These calculated values have been blurred a little, so none is exact.

When the gallium-phosphorus pair (GaSi–PSi) in α-quartz silicon(IV) oxide is treated with approximate HSE06, the (0/+) level relative to the valence band maximum is about 0.57 eV.
For a germanium substitutional on silicon next to a vanadium substitutional on silicon in 4H-carborundum, the acceptor ionization energy (-/0) at the approximate HSE06 level of theory is about 1.94 eV.
Next is W on In's site next to a vacancy of Ga in InGaZnO4 (P2/m, an ordered alloy) (remark: W_In–v_Ga(0) can rearrange into a lower defect; W_In–v_Ga can rearrange into a lower defect), where approximate r2SCAN puts the acceptor ionization energy (-/0) at 2.17 eV.
Question: For the silicon-yttrium pair (SiHf–YHf) in m-hafnium(IV) oxide (remark: the host may rearrange around Si_Hf–Y_Hf(+1)), what is the (+/2+) level relative to the valence band maximum in approximate HSE06? Answer: about 0.6 eV.
Approximate PBE0 predicts the (0/+) level relative to the valence band maximum for the lanthanum-magnesium pair (LaHf–MgHf) in polar orthorhombic hafnium(IV) oxide (Pca21) (remark: the host may rearrange around La_Hf–Mg_Hf(+1)) to be 0.94 eV.
The approximate PBE0 number for the (4-/3-) level relative to the valence band maximum of Ge on Al's site next to Mg on Al's site in alpha-Al2O3 (R-3c) (remark: some electrons of Ge_Al–Mg_Al(-3) may be the host's own; some electrons of Ge_Al–Mg_Al(-4) may be the host's own) is about 8.59 eV.
For the carbon-fluorine pair (C_i–F_i) in diamond cubic elemental silicon (Fd-3m) (remark: at or just beyond a band edge in HSE06), approximate r2SCAN gives the (0/2+) level relative to the valence band maximum as -0.82 eV.
We consider the carbon-carbon pair (CO–CO) in monoclinic gallium sesquioxide (remark: C_O–C_O(+4) may not be converged; the host may rearrange around C_O–C_O(+4)), for which the approximate HSE06 (2+/4+) level relative to the valence band maximum is about 1.68 eV.
Using approximate HSE06, we find that the acceptor ionization energy (-/0) for La on Hf's site next to Ta on Hf's site in HfZrO4 (Pc, an ordered alloy) is 4.54 eV.
